Approximate values from a learned model for possibly hypothetical materials (not first-principles results):

With ML-r2SCAN+rVV10, we obtain for La5MgTe8 (No. 82) an unscreened plasma frequency of 1.46 eV.